Surrogate-model predictions

ML-predicted HSE06 run on monoclinic HfO2 (space group P21/c), Ba on Hf's site next to P on Hf's site finished: fixed-charge binding energy for Ba_Hf(-2) + P_Hf(+1) → Ba_Hf–P_Hf(-1) = 1.6 eV